formula, method, remark, ρ [g cm⁻³]
amorphous Ge31K48Si21, ML-r²SCAN+rVV10, a learned potential made the glass, 3.19